Estimated by a model fitted to DFT

formula, method, remark, interfacial cleavage energy [J/m2]
Ir(001) bonded to wolframite-type InTaO₄(1̄11), estimated r²SCAN+rVV10, this method failed a lab check: a work of adhesion's change between two substrates, 1.81